formula	symmetry	system	theory	surface energy per unit area [J m-2]
GeSi3C4	Pmn21	(101) surface	ML-DFT-r2SCAN	2.82